Note: every value here is a machine-learned estimate of the named method's result; none was calculated or measured. Some random noise has been added.

Within the estimated r2SCAN approximation, the relaxed separation work for CuPd(110) bonded to HfO2(101) (tetragonal zirconia structure) with 5.6 atoms/nm² of O in between (remark: not checked against measurements) takes the value 0.9 J/m2.
The estimated r2SCAN value of the relaxed work of separation (cost per unit area of detaching the film, with the impurity on the more favourable face) for the interface between Re(0001) and β-silicon nitride-type Si3N4(0001) containing 2.0e14 atoms/cm² of Cl (remark: not checked against measurements) is 1.9 J/m².
Going by estimated r2SCAN, the relaxed work of separation for Ba(110) on Y-ended aluminium diboride-type YB2(11-21) with 5.4 atoms/nm² of H trapped beneath the film (remark: not checked against measurements) should be 0.94 J/m2.
If estimated r2SCAN is used for W(110) deposited over 1.1e15 atoms/cm² of Al on C-ended W2C(110) (ζ-Fe2N structure) (remark: not checked against measurements), the resulting work of separation (relaxed, with the impurity staying on whichever surface gives the lower energy) is about 2.8 J/m².
Property: work of adhesion (energy per area to part the interface into relaxed surfaces, leaving the impurity where the energy is lower); system: ζ-Fe2N-type W2C(111) covered first with 7.1 atoms of H per square nanometre and then with Pd(001) (remark: not checked against measurements); estimated r2SCAN value: 3.0 J/m2.
Method: estimated r2SCAN; property: work of adhesion (energy per area to part the interface into relaxed surfaces, leaving the impurity where the energy is lower); structure: Pt(001) on NaTaO3(120) (orthorhombic perovskite structure) with C at an areal density of 2.7 nm^-2 between them (remark: not checked against measurements); value: 0.39 J/m².
Q: What is the estimated r2SCAN relaxed separation work for Ag(001) in contact with rock salt-type TiN(110) across an interface containing 10.6 atoms of N per square nanometre (remark: not checked against measurements)? A: 1.3 J/m².
The estimated r2SCAN value of the film-substrate work of separation (including relaxation, with the impurity remaining on the surface where it is more stable) for Ga(010) in contact with WSi-ended W5Si3-type W5Si3(110) across an interface containing S at a coverage of 1.14 ML (remark: not checked against measurements) is about 0.4 J/m2.
Estimated r2SCAN relaxed work of separation (cost per unit area of detaching the film, with the impurity on the more favourable face) for an overlayer of W(110) on Pd2Si(11-21) (Fe2P structure) with an amount of Ti equivalent to 0.88 ML at the buried interface (remark: not checked against measurements): about 3.6 J/m2.
The estimated r2SCAN number for the relaxed separation energy per unit area of an interface holding an amount of B equivalent to 0.44 ML between Re(0001) and CrB-type VB(111) (remark: not checked against measurements) is 5.1 J/m².
Applied to Sn(100) on W-ended WC(0001) (tungsten carbide structure) with a sheet density of 1.4e15 C atoms per cm² trapped beneath the film (remark: this method has passed no lab check, and failed one on pairs that react), estimated r2SCAN+rVV10 gives the interfacial work of separation as 1.52 J/m².
Estimated r2SCAN puts the work of separation (relaxed, with the impurity staying on whichever surface gives the lower energy) for the Rh(001)/PtCoO2(01-12) (delafossite structure) stack with Mn at a coverage of 0.92 ML between the layers (remark: not checked against measurements) at 3.56 J/m².
The relaxed separation work (lower of the values for leaving the impurity on the film or on the substrate) for a layer of Pd(111) on a substrate of delafossite-type PdCoO2(01-12) with an amount of B equivalent to 0.38 ML sandwiched between them (remark: this method has passed no lab check, and failed one on pairs that react), according to estimated r2SCAN+rVV10, is 2.5 J/m².
Note that the estimated r2SCAN relaxed film-substrate work of separation for the Fe(110)/Sc2O3(110) (bixbyite structure) interface after the addition of 0.58 ML of H (remark: not checked against measurements) is about 0.73 J/m².
